| compound | space group | system | method | E_surf [J/m^2] |
|---|---|---|---|---|
| Sb3MoW2O3F27 | No. 2 | (011) facet | ML-r2SCAN+rVV10 | 0.12 |